Estimated by a model fitted to DFT

According to estimated r²SCAN+rVV10, orthorhombic W₂C(010)/hexagonal PbI₂(0001) [4H polytype] (remark: this method failed a lab check: work of separation) has a work of separation of 1.29 J/m².